Estimates for ideal, clean interfaces

| Compound | Method | Remark | Work of separation [J/m²] |
|---|---|---|---|
| cubic Mo$_3$Ga(100)/δ-NbN(100) interface | ML-r2SCAN+rVV10 | - | 3.06 |
| monoclinic SrSiO$_3$(11-1)/trigonal Se(10-10) interface | ML-r2SCAN+rVV10 | - | 0.26 |
| A15 Nb$_3$Au(111)/monoclinic TaTe$_2$(20-1) interface | ML-r2SCAN+rVV10 | - | 2.27 |
| cubic SrMg(110)/CaFe2O4-type SrY$_2$O$_4$(100) interface | ML-r2SCAN+rVV10 | this method failed a lab check: work of separation | 1.05 |